These calculated values have been blurred a little, so none is exact

We ran approximate HSE06 on Zr on the Si site neighboring C on the Si site in alpha-quartz SiO₂ (P3₂21, #154) (remark: C_Si–Zr_Si(-2) has rearranged away from the named sites; the host may rearrange around C_Si–Zr_Si(-2); some electrons of C_Si(-2) may be the host's own; the host may rearrange around C_Si(-2)) and found that its pairing energy (energy released on pairing) for n-type limit, EF = Ec is 2.14 eV.
When Li on the Be site neighboring B on the Be site in bromellite (BeO) is calculated with approximate HSE06 (remark: some electrons of B_Be–Li_Be(-4) may be the host's own; B_Be–Li_Be(-4) may not be converged), the pairing energy (energy released on pairing) for B_Be[-3] + Li_Be[-1] ⇌ (B_Be–Li_Be)[-4] is -1.69 eV.